Estimated by a model fitted to DFT

formula	method	remark	W_sep [J/m2]
hexagonal YB₂(112̄0) grown on CsCl-type PrCd(100)	estimated r²SCAN+rVV10	-	2.38
cubic RuAl(100) grown on cubic BaO(100)	estimated r²SCAN+rVV10	this method failed a lab check: work of separation	1.52
WC-type MoP(101̄1) grown on TaN(101̄0) (P6̄2m)	estimated r²SCAN+rVV10	-	3.83
1T-PdTe₂(0001) grown on fcc Pt(100)	estimated r²SCAN+rVV10	-	2.58
cubic AuZn(110) grown on tetragonal MoSi₂(110)	estimated r²SCAN+rVV10	-	2.59
orthorhombic TiGe₂(111) grown on rhombohedral NiS(112̄0)	estimated r²SCAN+rVV10	-	1.38
Fd-3m C(100) on Fm-3m SrCl2(111)	estimated r²SCAN+rVV10	-	0.05
tetragonal Ni₃P(100) grown on WC-type ZrTe(101̄0)	estimated r²SCAN+rVV10	-	1.36